Within ML-r2SCAN, Sc3PtCu2 (P4/mmm) is found to have a minimum Drude plasma frequency over polarization directions of 4.25 eV.

Within ML-r2SCAN, Sc2MgFe (P4/mmm) is found to have a minimum Drude plasma frequency over polarization directions of 3.39 eV.

NiAgMg6 (P-6m2) was studied in ML-r2SCAN, where its minimum Drude plasma frequency over polarization directions equals 6.13 eV.

MgPd4Pt (Cmmm) was studied in ML-r2SCAN, where its minimum Drude plasma frequency over polarization directions equals 4.33 eV.

YAgSn6 (R-3) was studied in ML-r2SCAN, where its minimum Drude plasma frequency over polarization directions equals 4.73 eV.

Within ML-r2SCAN, TiSiGe (Ama2) is found to have a minimum Drude plasma frequency over polarization directions of 3.61 eV.

Within ML-r2SCAN, Zn3Si2Hf3 (Immm) is found to have a minimum Drude plasma frequency over polarization directions of 3.25 eV.

Within ML-r2SCAN, Mg3RhZn2Pt3 (P-62m) is found to have a minimum Drude plasma frequency over polarization directions of 4.64 eV.